ML estimates for known or invented materials (not calculations):

Task: estimate the ML-RPBE result for the (210) surface of ErWC₂ (erbium tungsten carbide) (space group No. 62).
Answer: E_ads(N) from RPBE -0.89 eV

Task: estimate the ML-HSE06 result for Fe7Cu2Ni6Ge8C (space group Fmmm).
Answer: predicted bandgap 0.00 eV